# Properties predicted by machine learning for real and hypothetical materials (not simulated directly)

When BaBiO2I (No. 63) is calculated with ML-r²SCAN, the predicted fundamental gap including spin–orbit effects is 3.11 eV. When La2Rh4GaAs3 (No. 115) is calculated with ML-r²SCAN, the atomization energy per atom is 5.14 eV/atom. We ran ML-r²SCAN on TlInTeO6 (No. 163) and found that its Poisson's ratio is 0.329. We ran ML-HSE06 on Ca5Y4SnSe12 (No. 7) and found that its mean atomic volume is 26.7 Å³/atom.